Sb vacancy migration in trigonal Sb2AuSe [#164] (path: the easiest) was studied in ML-r2SCAN+rVV10 on a learned potential's paths, where its migration barrier equals 0.7 eV. Within ML-r2SCAN+rVV10, Nd2O2Se (0001) with a Sn (101) overlayer (remark: this method failed a lab check) is found to have a work of interfacial separation of 0.6 J m-2. orthorhombic Ca2CdSb2 [#36] was studied in ML-HSE06 with spin-orbit coupling, where its predicted band gap Eg equals 0.8 eV. Within ML-HSE06 + SOC, the Ga0.9375In0.0625P/Ga0.6875In0.3125P interface (substrate: In0.25Ga0.75As(001)) (remark: this method failed a lab check) is found to have a conduction band step from the first layer to the second layer of 0.2 eV. Within ML-DFT-r2SCAN, amorphous Y81Al19 oxynitride with 5% N (remark: a learned potential made the glass) is found to have a static dielectric constant ε0 of 17. Within an ML model of the study of a defect (r2SCAN, against HSE06's band edges), a H_i center in tetragonal Ba2ZrO4 [#139] (remark: further charges may be stable) is found to have a defect formation energy E_f (EF at midgap, most favorable chemical potentials) of 0.6 eV. A C_Ba center in rhombohedral BaC4(PO4)6 [#148] (growth conditions most conducive to defect formation) was studied in ML-r2SCAN with HSE06 band edges (remark: further charges may be stable), where its midgap formation energy equals 3.5 eV. N vacancy migration in hexagonal CrMo2WN8 [#194] (path: the easiest) was studied in ML-r2SCAN on a learned potential's paths, where its migration barrier equals 2.2 eV. An As_i center in cubic Si27As4 [#217] (growth conditions most conducive to defect formation) was studied in ML-r2SCAN with HSE06 band edges (remark: further charges may be stable), where its midgap formation energy equals 3.2 eV. Se as a dilute alloying solute in hexagonal Ti [#194] was studied in ML-DFT-r2SCAN, where its solution enthalpy referenced to the pure solute element equals -1.1 eV. Within ML-r2SCAN+U, monoclinic Sr4LaTi5O15 [#12] is found to have a plasma frequency of 2.2 eV. ZnP2 (001) with a MgAu (110) overlayer was studied in ML-r2SCAN+rVV10 (remark: this method failed a lab check), where its work of interfacial separation equals 1.0 J m-2. Within ML-r2SCAN+rVV10, Ni(001) on In2O3(0001) (corundum structure) (remark: this method failed a lab check) is found to have a work of separation (WoS) of 1.8 J m-2. a Cr3Si/3C-SiC (001) Schottky junction was studied in ML-DFT-r2SCAN, where its interfacial energy per unit area (γ_int) equals 2.8 J m-2. Within ML-DFT-r2SCAN, the (213) facet of tetragonal NiCo3 [#139] is found to have a work function of 4.6 eV. Within ML-r2SCAN+rVV10, amorphous Ta50Ni50 oxide (remark: a learned potential made the glass) is found to have a density of 7.3 g/cm³. Within ML-DFT-r2SCAN, largely disordered Pb3Ru on an a-Al2O3 substrate (remark: a learned potential made the glass) is found to have a work of separation W_sep without relaxation of 0.3 J m-2. The (001) facet of monoclinic RbGa3F8 [#10] was studied in ML-r2SCAN+U, where its ionization potential (IP) equals 6.6 eV. BL VOBr2 was studied in ML-r2SCAN+rVV10 (remark: this method failed a lab check), where its interlayer separation energy equals 0.24 J m-2. Ga on Al's site in GaAl2As3 [Cc] (in the growth that favours it most) was studied in ML-r2SCAN with HSE06 band edges (remark: further charges may be stable), where its midgap formation energy equals 0.0 eV. SnF4 (001) with a RuB2 (110) overlayer, coincidence cell 2 was studied in ML-r2SCAN+rVV10 (remark: this method failed a lab check), where its work of interfacial separation equals 0.7 J m-2. monoclinic ordered CsHg0.75Zn0.25In0.5Al0.5Te3 [#15] was studied in ML-DFT-r2SCAN, where its ε∞ equals 6.5. Within ML-r2SCAN+rVV10 on a learned potential's paths, diffusion of interstitial Cl in tetragonal PaI4Cl [#87] (ion charge: -1, path: the easiest) is found to have a migration barrier of 0.5 eV. Within ML-DFT-r2SCAN, the (102) facet of tetragonal VFe6Rh [#123] is found to have a work function of 4.3 eV.